Rough figures, taken from calculations and perturbed at random

crystal, case, theory, (+2/0) level measured from the valence band maximum [eV]
wurtzite GaN, interstitial Be with B substituting for Ga as its nearest neighbour, approximate HSE06, 3.48